Machine-learning estimates, not calculations

{"formula": "Fd-3m ZrMo2(111) on R-3 La4Ti3O12(0001)", "xc": "ML-r2SCAN+rVV10", "remark": "this method failed a lab check: work of separation", "work of separation W_sep [J m-2]": 2.5}
{"formula": "Fm-3m NbC(100) on I4/mmm Sr4As2O(001)", "xc": "ML-r2SCAN+rVV10", "remark": "this method failed a lab check: work of separation", "work of separation W_sep [J m-2]": 0.8}
{"formula": "film of NbAs(001) on BaNbO3(100)", "xc": "ML-r2SCAN+rVV10", "work of separation W_sep [J m-2]": 3}
{"formula": "film of Re(10-10) on Ti3SiC2(0001)", "xc": "ML-r2SCAN+rVV10", "work of separation W_sep [J m-2]": 5.7}
{"formula": "film of Hf2S(10-10) on W2C(101)", "xc": "ML-r2SCAN+rVV10", "work of separation W_sep [J m-2]": 3.9}
{"formula": "Sr(111) bonded to RuO2(101)", "xc": "ML-r2SCAN+rVV10", "remark": "this method has passed no lab check, and failed one on pairs that react", "work of separation W_sep [J m-2]": 2.8}
{"formula": "film of BaSnO3(110) on BaMgF4(010)", "xc": "ML-r2SCAN+rVV10", "work of separation W_sep [J m-2]": 1}
{"formula": "film of Ir2P(110) on Bi2GeO5(100)", "xc": "ML-r2SCAN+rVV10", "remark": "this method failed a lab check: work of separation", "work of separation W_sep [J m-2]": 1.6}
{"formula": "film of HfW2(100) on Y3TaO7(010)", "xc": "ML-r2SCAN+rVV10", "remark": "this method failed a lab check: work of separation", "work of separation W_sep [J m-2]": 2}
{"formula": "film of MgI2(0001) on Bi2GeTe4(0001)", "xc": "ML-r2SCAN+rVV10", "work of separation W_sep [J m-2]": 0.2}
{"formula": "film of TbAs(100) on SiC(100) [F-43m]", "xc": "ML-r2SCAN+rVV10", "remark": "this method failed a lab check: work of separation", "work of separation W_sep [J m-2]": 2.7}
{"formula": "Li(110) bonded to MgB-terminated MgB2(10−14)", "xc": "ML-r2SCAN+rVV10", "remark": "this method has passed no lab check, and failed one on pairs that react", "work of separation W_sep [J m-2]": 2}
{"formula": "film of Rh(111) on ScAuSn(100)", "xc": "ML-r2SCAN+rVV10", "remark": "this method failed a lab check: work of separation", "work of separation W_sep [J m-2]": 3.6}
{"formula": "film of ScGe2(010) on Pd3Te2(010)", "xc": "ML-r2SCAN+rVV10", "work of separation W_sep [J m-2]": 2.6}
{"formula": "film of Ir4Si5(001) on Cu3AsS4(010)", "xc": "ML-r2SCAN+rVV10", "remark": "this method failed a lab check: work of separation", "work of separation W_sep [J m-2]": 2.1}
{"formula": "film of Ta5Ge3(101) on Al(111)", "xc": "ML-r2SCAN+rVV10", "work of separation W_sep [J m-2]": 2.8}
{"formula": "film of TmTl(110) on MgMoN2(10-10)", "xc": "ML-r2SCAN+rVV10", "remark": "this method failed a lab check: work of separation", "work of separation W_sep [J m-2]": 2}
{"formula": "I4/mcm Ta2Ni(211) on Fm-3m ScS(100)", "xc": "ML-r2SCAN+rVV10", "work of separation W_sep [J m-2]": 2.4}
{"formula": "Im-3m Ra(110) on I4/m Hf5Te4(100)", "xc": "ML-r2SCAN+rVV10", "work of separation W_sep [J m-2]": 0.7}
{"formula": "film of TaSe3(001) on Fe3Al(111)", "xc": "ML-r2SCAN+rVV10", "work of separation W_sep [J m-2]": 2}
{"formula": "P4/mmm Sr2Nb5O9(001) on P-6m2 MoP(10-11)", "xc": "ML-r2SCAN+rVV10", "work of separation W_sep [J m-2]": 2.1}
{"formula": "Pm-3m YMg(110) on I4/mmm Pt2Si(100)", "xc": "ML-r2SCAN+rVV10", "work of separation W_sep [J m-2]": 3.3}
{"formula": "film of Ag(100) on MgGeP2(101)", "xc": "ML-r2SCAN+rVV10", "remark": "this method failed a lab check: work of separation", "work of separation W_sep [J m-2]": 1.3}
{"formula": "film of Ti6O(10-10) on Ti2AlC(0001)", "xc": "ML-r2SCAN+rVV10", "work of separation W_sep [J m-2]": 3.7}
{"formula": "film of BeTe(110) on BiInO3(100)", "xc": "ML-r2SCAN+rVV10", "work of separation W_sep [J m-2]": 1.6}
{"formula": "film of CuAu3(110) on monoclinic Ga2O3(100)", "xc": "ML-r2SCAN+rVV10", "remark": "this method failed a lab check: work of separation", "work of separation W_sep [J m-2]": 0.9}
{"formula": "film of TiTc(100) on KNdS2(10-14)", "xc": "ML-r2SCAN+rVV10", "remark": "this method failed a lab check: work of separation", "work of separation W_sep [J m-2]": 1.7}
{"formula": "Pm-3m RuAl(111) on Pm-3m LaCd(111)", "xc": "ML-r2SCAN+rVV10", "work of separation W_sep [J m-2]": 3.8}
{"formula": "film of HoS(100) on δ-NbN(100)", "xc": "ML-r2SCAN+rVV10", "work of separation W_sep [J m-2]": 1.5}
{"formula": "film of BaS(100) on RbDyO2(0001)", "xc": "ML-r2SCAN+rVV10", "work of separation W_sep [J m-2]": 0.2}
{"formula": "film of MoC(10-10) on δ-NbN(100)", "xc": "ML-r2SCAN+rVV10", "work of separation W_sep [J m-2]": 4}
{"formula": "Ir(111) bonded to 4H-structured SiC(11−20)", "xc": "ML-r2SCAN+rVV10", "remark": "this method failed its lab check", "work of separation W_sep [J m-2]": 4.1}